Estimated by a model fitted to DFT

zinc-blende SiGe (F-43m), Ga on Si's site next to Se on Si's site, an ordered alloy
functional: surrogate HSE06
remark: shallow levels aren't counted
(+1/0) donor level above the valence band: 0.74 eV